At the ML-r²SCAN+rVV10 level, Ca<sub>5</sub>MgN [Immm, No. 71] shows a bulk elastic modulus of 29.4 GPa.

At the ML-r2SCAN meta-GGA level, BaO<sub>3</sub>Re [P6<sub>3</sub>/mmc, No. 194] shows a bulk elastic modulus of 148 GPa.

According to ML-r2SCAN meta-GGA, Sc6Ni2Mg [Immm] has a bulk elastic modulus of 67 GPa.

According to ML-r2SCAN meta-GGA, AlHf<sub>4</sub>Pd<sub>3</sub>Si [C2/m, No. 12] has a bulk elastic modulus of 155 GPa.

According to ML-r2SCAN meta-GGA, NiSn9Ge3MoO28 [I41md] has a bulk elastic modulus of 215 GPa.

According to ML-r2SCAN meta-GGA, CuFeRhSc [Pmmm, No. 47] has a bulk elastic modulus of 145 GPa.

According to ML-r2SCAN meta-GGA, BiMo26 [Pmna] has a bulk elastic modulus of 252 GPa.

At the ML-r2SCAN meta-GGA level, Ga<sub>4</sub>Pt<sub>13</sub>Sc<sub>2</sub>Ta<sub>3</sub>Zn [P6<sub>3</sub>22, No. 182] shows a bulk elastic modulus of 211 GPa.

At the ML-r²SCAN+rVV10 level, N<sub>8</sub>Pb<sub>6</sub>Pt<sub>3</sub>Sn<sub>16</sub> [R-3m, No. 166] shows a bulk elastic modulus of 69 GPa.

At the ML-r2SCAN meta-GGA level, MgNi<sub>2</sub>Y<sub>2</sub> [Pmmm, No. 47] shows a bulk elastic modulus of 70 GPa.

At the ML-r2SCAN meta-GGA level, AlLa<sub>2</sub>Nb [P4/mmm, No. 123] shows a bulk elastic modulus of 54 GPa.

At the ML-r2SCAN meta-GGA level, SrNi2P2 [P4/mmm] shows a bulk elastic modulus of 80 GPa.

According to ML-r²SCAN+rVV10, K<sub>2</sub>PaSe<sub>4</sub>Tl [P2/m, No. 10] has a bulk elastic modulus of 32.3 GPa.

According to ML-r2SCAN meta-GGA, LaMg<sub>2</sub>Ni<sub>2</sub>Sn<sub>2</sub> [R-3m, No. 166] has a bulk elastic modulus of 76 GPa.

According to ML-r2SCAN meta-GGA, Al<sub>2</sub>Ga<sub>2</sub>MgSr [P-3m1, No. 164] has a bulk elastic modulus of 51.5 GPa.

At the ML-r²SCAN+D4 level, CCr<sub>2</sub>Os<sub>6</sub> [P4<sub>2</sub>nm, No. 102] shows a bulk elastic modulus of 339 GPa.